Compound & Space group & System & Method & Remark & Result \\
\hline
YP & P63/mmc & - & ML-r²SCAN & - & resistivity ρ at 300 K 38.1 uOhm cm \\
ZnSe0.5Te0.5/In0.0625Ga0.9375As on In0.25Al0.75As(001) & - & - & ML-HSE06 + spin-orbit coupling & this method failed a lab check & conduction band offset of In₀.₀₆₂₅Ga₀.₉₃₇₅As with respect to ZnSe₀.₅Te₀.₅ -0.65 eV \\
NiInO₃ & R3, rhombohedral & - & ML-PBEsol+U & - & static relative permittivity 18.4 \\
PuZrTiN3 & Pm-3m & (210) surface & ML-r²SCAN & - & vacuum work function 2.67 eV \\
W(110) [Im-3m]/orthorhombic AlGaN₂(010) [wurtzite (10-10)] & - & - & ML-r2SCAN+rVV10 with HSE06 band edges & this method failed a lab check & Schottky barrier to the conduction band 1.80 eV \\
BaMg₂RhH₈ & P-3m1, trigonal & neutral Rh monovacancy, Rh-rich & ML-r²SCAN & - & formation enthalpy 2.37 eV \\
Li₂MgBe₁₂C₄N₄ & P-6, hexagonal & at 300 K & ML-r²SCAN & - & isotopically pure lattice thermal conductivity 22.8 W/(m K) \\
Ba₄SrCe₉Po₃O₃₄ & Pm-3m, cubic & - & ML-r²SCAN & - & bulk modulus B_0 146 GPa \\
a-SiO₂/a-HfO₂ (oxide layer: 50% Be + 50% Mo) & - & - & ML-r²SCAN & a learned potential made the glass; this method failed a lab check; the HfO2 is largely crystalline & ΔV_T -0.020 V \\
Ba₈Y₇ZnSn₈Pt₈ & R3m, rhombohedral & - & ML-HSE06 & - & predicted band gap E_g 0.00 eV \\
RbTaTe₃ & P6₃mc, hexagonal & - & ML-HSEsol & - & predicted band gap E_g 0.00 eV \\
Ba₃La₄Mg₆TlN₁₁ & P6₃/m, hexagonal & - & ML-r2SCAN, over all directions & - & electron band mass 0.52 m_0 \\
KPaAs2 & R-3m & (10-17) surface & an ML model of the study of adsorption in HSE06+D4 (starting from r2SCAN's structures) & - & energy of adsorption of CO from the D4-corrected HSE06 hybrid functional -0.92 eV \\
La₆Rh₂O & P2₁/c, monoclinic & (12-2) surface & ML-r²SCAN & - & specific surface energy 0.79 J/m² \\
zinc tetraphosphide (ZnP₄) & P4₁2₁2, tetragonal & Ge-for-P substitution, in the growth that favours it most & ML-r2SCAN with HSE06 band edges & further charges may be stable & formation energy with the Fermi level at midgap 0.44 eV \\
crystalline Hf₃Zr gate on amorphous Al₂O₃ & - & - & ML-r²SCAN & a learned potential made the glass & work per unit area to separate the interface without relaxation 4.04 J/m² \\
cubic ThSe(100)/trigonal SrGeTeO₆(11-20) & - & - & ML-r2SCAN+rVV10 with HSE06 band edges & this method failed a lab check & Schottky barrier to the conduction band 0.85 eV \\
InAs(110)–RhSn interface & - & - & ML-r²SCAN & - & interfacial energy 0.75 J/m² \\
largely disordered Pb₃Ru gate on amorphous ZrO₂ & - & - & ML-r²SCAN & a learned potential made the glass; this method failed a lab check & gate electrode EWF 4.11 eV \\
Y₆CoNiSn₆ & Imm2, orthorhombic & (101) surface & ML-r2SCAN+rVV10 & - & vacuum work function 3.70 eV \\
VN(100)/single-layer SnS₂ contact & - & - & ML-r2SCAN+rVV10 with HSE06 band edges & this method failed a lab check & Schottky barrier to the conduction band 0.14 eV \\
BaZn₃S₈ & C2/m, monoclinic & - & ML-PBEsol+U & without LO-TO splitting & highest-frequency Γ mode without LO–TO splitting 508 1/cm \\
amorphous Nb58Al21Ge12Zn9 oxide & - & - & ML-r²SCAN & a learned potential made the glass & low-frequency dielectric constant 15.9 \\
Sc3Ni2Si4 & Pnma & (011) surface & an ML model of the study of adsorption in HSE06+D4 (starting from r2SCAN's structures) & - & HSE06+D4 adsorption energy of sulfur -2.83 eV \\